| Compound | Space group | Case | Method | Remark | Result |
|---|---|---|---|---|---|
| C15H20Cl2NRh | P2_1/m | - | ML-r2SCAN+rVV10 | - | hole mass 14.6 m_e |
| TiPd5Ag2 | P4/mmm | - | ML-DFT-r2SCAN | - | bulk modulus 160 GPa |
| FrLi7Th4Te12 | P-4 | - | ML-DFT-r2SCAN | - | hole mass 0.98 m_e |
| Ge/Al0.25Ga0.75As0.8125Sb0.1875 on GaAs(110) | - | - | ML-HSE06+SOC | this method failed a lab check | electron barrier from the first layer into the second 0.20 eV |
| amorphous Ti74Nb18Si8 oxide | - | - | ML-r2SCAN+rVV10 | a learned potential made the glass | density 3.92 g/cm³ |
| La2Y6CuB18 | C2/m | - | ML-DFT-PBEsol | - | resistivity at 300 K 45.9 μΩ cm |
| SrY4MgSe4S4 | Pnma | - | ML-DFT-r2SCAN | - | estimated band gap 1.80 eV |
| amorphous Ge46Sb22Se32 | - | - | ML-r2SCAN+rVV10 | a learned potential made the glass | Young's modulus 38.1 GPa |
| BaVMo2O8 | P-3m1 | (10-13) surface, from the bulk band edges | ML-DFT-r2SCAN | - | ionization potential 4.59 eV |
| Hf5Zr4In3N8 | R3m | (02-21) surface | ML-DFT-r2SCAN | - | adsorption energy of N by r2SCAN -1.28 eV |
| Cd (10-10)/PtS2 monolayer contact | - | - | ML-r2SCAN+rVV10 with HSE06 band edges | this method failed a lab check | electron barrier 0.72 eV |
| W4Ru11Ge5 | R-3m | - | ML-DFT-r2SCAN | - | plasma frequency 2.47 eV |
| Fe0.81Hf0.13C0.06 amorphous alloy | - | - | ML-DFT-r2SCAN | a learned potential made the glass | formation energy 0.09 eV/atom |
| amorphous silicon tantalum magnesium oxynitride (Ta/(Si+Ta+Mg) = 0.24, Mg/(Si+Ta+Mg) = 0.05, N/(N+O) = 0.34) | - | - | ML-DFT-r2SCAN | a learned potential made the glass | formation energy -2.18 eV/atom |
| Rb2ZrBi2 | Ibam | - | ML-r2SCAN+rVV10 | - | mean electron effective mass 1.76 electron masses |
| CsNaSnF6 | Pbcn | - | ML-DFT-HSE06 | - | electronic permittivity 1.95 |